Wherever a method is named below, the value is a machine-learned estimate of what it would give, not a calculation or measurement. Some random noise has been added.

ML-HSE06 | Au on Hf's site next to Bi on O's site in HfO2 (Pca21) | binding energy E_b (energy released on pairing) for neutral pair from neutral constituents | 4.3 eV
Here the binding energy (positive if they attract) (between neutral defects) for the Au_i–Pt_i center in A-La2O3 is given by ML-HSE06 as 3.62 eV.
The binding energy (positive if they attract) (between neutral defects) for the Pt<sub>Si</sub>–Zr<sub>i</sub> complex in zinc-blende carborundum, according to ML-HSE06, is 4.9 eV.
For the pairing energy (neutral pair from neutral constituents, positive if bound) of the C_O-Mn_La complex in A-lanthanum oxide, ML-HSE06 yields about 2.66 eV.
For reference, the ML-HSE06 Eb for neutral pair from neutral constituents (positive if bound) for interstitial Cr next to interstitial O in h-BN (P63/mmc) is 3.9 eV.
Note on arsenic at the nitrogen position complexed with a chlorine interstitial defect in alpha-gallium(III) nitride: pairing energy (neutral defects, > 0 is attractive) with ML-HSE06 is 0.41 eV.
ML-HSE06 puts the complex binding energy (energy cost of separating the pair) for neutral defects for Br on O's site next to interstitial Zr in ZrSiO4 (I41/amd) at about -1.25 eV.
Using ML-HSE06, we find that the complex binding energy (positive = bound) for neutral pair from neutral constituents for a Te vacancy neighboring a substitutional B impurity at the Cd site in zinc-blende CdTe (No. 216) is 0.5 eV.
If ML-HSE06 is used for the v_N–Zrᵢ complex in GaN, the resulting complex binding energy for neutral defects (positive if bound) is about 2.2 eV.
Property: association energy (neutral defects, > 0 is attractive); system: interstitial Mo next to interstitial Pt in tetragonal SrTiO3 (I4/mcm); ML-HSE06 value: about 1.31 eV.
ML-HSE06 | interstitial Au next to interstitial Cl in zinc-blende CdTe (F-43m) | binding energy (positive if they attract) (between neutral defects) | 1.6 eV
The ML-HSE06 functional places the binding energy (positive if they attract) (between neutral defects) for a vacancy of Sr next to C on Sr's site in tetragonal SrTiO3 (I4/mcm) at 2.1 eV.
